Approximate values from a learned model for materials that may not exist (not calculations).

Co2Cu18SiMoC2S24 in No. 186; ML-DFT (r2SCAN) (remark: without LO-TO splitting); ω_max(Γ): 740 cm-1
1L-Sb2Te3 on an As(0001) electrode; ML-r2SCAN+rVV10 with HSE06 band edges (remark: this method failed a lab check); electron Schottky barrier: -0.11 eV